Estimates for ideal, clean interfaces

crystal	functional	remark	work of separation [J/m²]
Fm-3m ScSe(100) on F-43m ZnS(100)	ML-estimated r2SCAN+rVV10	this method failed a lab check: work of separation	1.05
orthorhombic Mo2C (010)/tetragonal W5Si3 (101)	ML-estimated r2SCAN+rVV10	-	5.37